Estimated by a model fitted to DFT

| Formula | Functional | Remark | Work of separation [J/m^2] |
|---|---|---|---|
| Ni3N (10-11) covered by Na (100) | surrogate r2SCAN+rVV10 | - | 1.65 |
| Pm-3m KZnF3(110) on F-43m BN(110) | surrogate r2SCAN+rVV10 | - | 0.88 |
| YF3 (010) covered by YPo (100) | surrogate r2SCAN+rVV10 | this method failed a lab check: work of separation | 0.26 |
| Mg3Sb2 (0001) covered by TiIr3 (111) | surrogate r2SCAN+rVV10 | this method failed a lab check: work of separation | 2.23 |
| tetragonal GeO2 (110) covered by CuS (0001) | surrogate r2SCAN+rVV10 | this method failed a lab check: work of separation | 0.85 |
| NbRh3 (110) covered by Bi (01-12) | surrogate r2SCAN+rVV10 | - | 2.77 |
| Nb (110) covered by Ti5Si3 (10-10) | surrogate r2SCAN+rVV10 | - | 4.23 |
| I-4 Ni3P(100) on Fm-3m Cu(111) | surrogate r2SCAN+rVV10 | - | 3.14 |
| SnSe (100) (Pnma) covered by Pr2O2Te (101) | surrogate r2SCAN+rVV10 | - | 0.57 |
| Pm-3m ScPt(110) on Fm-3m NaH(100) | surrogate r2SCAN+rVV10 | this method failed a lab check: work of separation | 0.69 |
| Ba (110)–BaF2 (110) (fluorite structure) interface | surrogate r2SCAN+rVV10 | this method failed a lab check: a work of adhesion's change between two substrates | 0.52 |
| ThIr5 (11-21) covered by NiAl (110) | surrogate r2SCAN+rVV10 | - | 4.04 |